Estimated by a model fitted to DFT

film of LuPd(111) on HfS2(0001); surrogate r²SCAN+rVV10 (remark: this method failed a lab check: work of separation); interfacial work of separation 1.49 J m⁻²